Surrogate-model predictions

crystal & space group & case & theory & remark & +2/+1 charge-state transition energy above the VBM [eV] \\
\hline
HfO2 & Pca21 & first-neighbour pair formed by the P_Hf substitutional defect and the In_Hf substitutional defect & estimated HSE06 & shallow levels aren't counted & 0.5 \\